{"formula": "HfLiKO₃", "sg": "Cmcm", "xc": "ML-r²SCAN shifted to the HSE06 gap", "direct absorption edge (α = 10 μm⁻¹) [eV]": 6.67}
{"formula": "Li₁₆B₇AsF₄₀", "sg": "C2/c", "xc": "ML-r²SCAN shifted to the HSE06 gap", "direct absorption edge (α = 10 μm⁻¹) [eV]": 7.99}
{"formula": "Sb10H10Br2CdN2O2", "sg": "Fdd2", "xc": "ML-r²SCAN+rVV10 shifted to the HSE06 gap", "direct absorption edge (α = 10 μm⁻¹) [eV]": 2.07}
{"formula": "MoAgCsS₄", "sg": "I4̄", "xc": "ML-r²SCAN+rVV10 shifted to the HSE06 gap", "direct absorption edge (α = 10 μm⁻¹) [eV]": 2.42}
{"formula": "LaNpO2Br2", "sg": "P4mm", "xc": "ML-r²SCAN+rVV10 shifted to the HSE06 gap", "direct absorption edge (α = 10 μm⁻¹) [eV]": 4.40}
{"formula": "CoLi₂Ge₂O₆", "sg": "Fdd2", "xc": "ML-r²SCAN+U shifted to the HSE06 gap", "direct absorption edge (α = 10 μm⁻¹) [eV]": 5.74}
{"formula": "ordered Zr₀.₅Ti₀.₅S₂", "sg": "P3̄m1", "xc": "ML-r²SCAN+rVV10 shifted to the HSE06 gap", "direct absorption edge (α = 10 μm⁻¹) [eV]": 1.91}
{"formula": "Fr2SrCdCl6", "sg": "R-3", "xc": "ML-r²SCAN+rVV10 shifted to the HSE06 gap", "direct absorption edge (α = 10 μm⁻¹) [eV]": 6.29}